A fitted model's guesses for known or invented materials (not first-principles results)

## BaS2 [C2/c], Sb on S's site
ML-DD-RSH-CAM results
remark: further charges may be stable
(0/1−) level relative to the valence band maximum: 2.11 eV

## Mo₂Ga₂Y₂K₂Se₉ [Cmcm, #63]
ML-r2SCAN+rVV10 results
estimated energy band gap: 0.96 eV

## ZrHfCSb (202̄1) surface [P6̄m2, #187]
ML-r2SCAN meta-GGA results
workfunction: 3.90 eV

## ZnBiSiF₉ [R3c, #161]
ML-rev-vdW-DF2 results
estimated energy band gap: 5.08 eV

## BaHf₂Ni₂ intermetallic [I4/mmm, #139], (100) facet
ML-r2SCAN meta-GGA results
workfunction: 2.93 eV

## K₄NH [I4₁/a, #88]
ML-r2SCAN meta-GGA results
electronic part of the relative permittivity (ε_el): 3.93

## BaCu₂Se₂(100) covered by La₁₀Si₈O₃(101̄0)
ML-r2SCAN+rVV10 with HSE06 band edges results
remark: this method failed a lab check
Schottky barrier height for electrons: 0.58 eV

## BaF₂(110) covered by TbAs(100)
ML-r2SCAN+rVV10 with HSE06 band edges results
remark: this method failed a lab check; 4f levels left out
Schottky barrier height for electrons: 1.95 eV